{"formula": "Br2 I4 Pt1 Rb2", "sg": "I4/mmm", "xc": "ML-r2SCAN+rVV10", "remark": "without LO-TO splitting", "top zone-centre optical mode [cm⁻¹]": 216}